Approximate values from a learned model for real and hypothetical materials (not calculations).

compound & symmetry & method & result \\
\hline
C$_{14}$H$_{12}$N$_{2}$O$_{4}$SBe & P-1 & ML-r2SCAN with spin–orbit coupling & spin-splitting parameter α of the valence band 0.0000 eV Å \\
Ca$_{4}$Sr$_{6}$H$_{10}$O$_{15}$ & P-3m1 & ML-r2SCAN+rVV10 & basal-plane hole effective mass 3.04 m₀ \\